A (102) slab of CdAg2SiSe4 (I-4) was studied in ML-r2SCAN+rVV10, where its surface formation energy equals 0.48 J m⁻².
LaCuOSe(101) grown on SrF2(111) was studied in ML-r2SCAN+rVV10 (remark: this method failed a lab check), where its work of separation equals 0.62 J m⁻².
Within ML-DFT-r2SCAN, ZnLuPO (R-3m) (remark: without LO-TO splitting) is found to have a highest-frequency Γ mode without LO–TO splitting of 488 cm-1.
A (11-23) slab of Y4SiS7 (P3m1) (from the bulk band edges) was studied in ML-DFT-HSE06, where its VBM depth below vacuum equals 5.20 eV.
Within ML-DFT-r2SCAN, a (101) slab of Sn4Rb (I4/mmm) is found to have a surface formation energy of 0.33 J m⁻².
Within ML-DFT-r2SCAN, amorphous Ge69Sc31 oxide (remark: a learned potential made the glass) is found to have an estimated band gap including tail states of 3.70 eV.
The (101) surface of Sr3Te2Se (Immm) was studied in ML-r2SCAN+rVV10, where its surface formation energy equals 0.64 J m⁻².
O_Sb in Mg2Ba13Sb2Te3As6 (Cm) was studied in ML-r2SCAN with HSE06 band edges (remark: further charges may be stable), where its transition level ε(+/0) measured from the VBM equals 1.20 eV.
A (100) slab of SnBa2S4 (Fd-3m) was studied in ML-r2SCAN+U, where its VBM depth below vacuum equals 5.30 eV.
CaRh6Ge4 (P-6m2) was studied in ML-DFT-r2SCAN, where its K0 equals 187 GPa.
V3CrO9 (C2/c) was studied in ML-r2SCAN+U (remark: without LO-TO splitting), where its highest-frequency Γ mode without LO–TO splitting equals 1023 cm-1.
Within ML-DFT-r2SCAN, glassy Si–B–O–N (23.4 at.% Si, 16.3 at.% B, 38.6 at.% O and 21.7 at.% N) (remark: a learned potential made the glass) is found to have a static dielectric constant ε0 of 4.70.